## CaAu3B2 (space group P6/mmm)
ML-r²SCAN results
plasmonic quality −ε1/ε2 at 633 nm: 0.44

## BaCoAs2 (space group Fmm2)
ML-r²SCAN results
plasmonic quality −ε1/ε2 at 633 nm: 0.01